Estimated by a model fitted to DFT

Crystal, Functional, Remark, Result
Ta2Ni(110)/RbNdSe2(10-14), ML-predicted r²SCAN+rVV10, this method failed a lab check: work of separation, work of separation (WoS) 1.85 J/m2
Pt(001) on MgB2(10−11) (aluminium diboride structure), ML-predicted r²SCAN+rVV10, "this method has passed no lab check, and failed one on pairs that react", interfacial cleavage energy 4.19 J/m2